A fitted model's guesses for real and hypothetical materials (not first-principles results)

Compound  Space group  System  Theory  Remark  Result
FeCoPd4B6  P42/mmc  -  ML-r2SCAN  -  bulk modulus 233 GPa
Sr2Li3Co5O10  P-1  -  ML-r2SCAN+U  -  bulk modulus 121 GPa
HgGa4P4Se  I-4  Be on Ga's site  an ML model of the study of a defect (r2SCAN, against HSE06's band edges)  further charges may be stable  defect's formation energy in mid-gap, under the growth that favours it 0.4 eV
CoAl(110)/La2O3(0001) (A-type sesquioxide type) interface  -  -  ML-r2SCAN+rVV10  this method failed a lab check  work of separation 1.2 J/m²